Crystal	Symmetry	System	Method	Remark	Result
Y₃Ga₃Ag₆Se₈O₄	P1̄, No. 2	-	ML-r2SCAN shifted to the HSE06 gap	-	efficiency of an ideal solar cell 0.5 μm thick by direct absorption 22.8 %
BaIn₂Te₄	P4/nbm, No. 125	T = 300 K	ML-r2SCAN+rVV10	-	frequency below which heat is carried (90%) 71.6 cm-1
Sr₆Sn₂Si	P6̄2m, No. 189	-	ML-r2SCAN	-	interband ε2 (0.5 eV) 2.30
Ag₂CoGeO₄	Fmm2, No. 42	-	ML-r2SCAN+U	-	volume 13.5 Å³ per atom
Pm-3m Fe4N(100) on Pmn21 Ag3PS4(010)	-	-	ML-r2SCAN+rVV10 with HSE06 band edges	this method failed a lab check	hole barrier 1.00 eV
Ca2ZrO4	P6/m	-	ML-r2SCAN shifted to the HSE06 gap	-	refractive index at long wavelengths 1.82
RaRu2O5	Imma	-	ML-r2SCAN	-	lead of parallel spins over the best other order -48 meV per magnetic atom
GaSiS3	P1	-	ML-r2SCAN	-	largest clamped film e31f 0.287 C/m²
Ca2IrGa	Cc	-	ML-r2SCAN	-	states at Fermi level 0.538 per eV per atom
Ca₅AlMg₆	Immm, No. 71	-	ML-r2SCAN	-	states at the Fermi level 0.594 per eV per atom
Pb₂AgRh₃O₈	R3m, No. 160	-	ML-r2SCAN	-	widest phonon gap 24 cm-1
TlZn₂Te₃Mo₂Ir₄	Pmm2, No. 25	-	ML-r2SCAN	-	log moment slope with log volume 2.49